Output of a DFT surrogate for known or invented materials (not simulated directly):

When Pd3Se2 (Cmcm) is calculated with ML-r²SCAN, the absorption cross section per particle volume (C_abs/V) for a small sphere immersed in water, 700 to 1350 nm is 4.65 μm²/μm³.
When orthorhombic CrInS3 (Pnma, orthorhombic) is calculated with ML-r2SCAN shifted to the HSE06 gap, the long-wavelength index of refraction is 2.57.